Predictions of a model fitted to DFT for materials that may not exist (not simulated directly):

Compound; Functional; Remark; Rigid work of separation [J/m^2]
Ru3Rh on top of amorphous HfSiO4; ML-DFT (r2SCAN); a learned potential made the glass; 1.0
largely disordered AlMo on top of amorphous ZrO2; ML-DFT (r2SCAN); a learned potential made the glass; 2.7
crystalline Ni3Ta on top of amorphous HfSiO4; ML-DFT (r2SCAN); a learned potential made the glass; 2.0
Mg3Zr on top of amorphous Al2O3; ML-DFT (r2SCAN); a learned potential made the glass; 1.6
La3Os on top of amorphous ZrO2; ML-DFT (r2SCAN); a learned potential made the glass; 3.5
crystalline MoZrN2 on top of amorphous HfO2, interfacial oxygen 7 nm⁻²; ML-DFT (r2SCAN); a learned potential made the glass; 4.1
Pt3Mg on amorphous HfO2; ML-DFT (r2SCAN); a learned potential made the glass; 2.4
crystalline Hf3ZrN4 on amorphous ZrO2 with 2 O/nm² between them; ML-DFT (r2SCAN); a learned potential made the glass; 4.7
Al3Co on top of amorphous Al2O3, interfacial oxygen 7 nm⁻²; ML-DFT (r2SCAN); a learned potential made the glass; 2.6
Ti3Ni on top of amorphous Al2O3; ML-DFT (r2SCAN); a learned potential made the glass; 3.6
largely disordered MoSr on top of amorphous HfO2; ML-DFT (r2SCAN); a learned potential made the glass; 3.0
crystalline WZrN2 on amorphous ZrO2; ML-DFT (r2SCAN); a learned potential made the glass; 1.7
In3Bi on amorphous HfO2; ML-DFT (r2SCAN); a learned potential made the glass; 0.4
crystalline Nb3Cr on amorphous HfSiO4; ML-DFT (r2SCAN); a learned potential made the glass; 2.3
largely disordered Al3Pt on top of amorphous ZrO2; ML-DFT (r2SCAN); a learned potential made the glass; 2.5
NiNb on top of amorphous HfSiO4; ML-DFT (r2SCAN); a learned potential made the glass; 1.6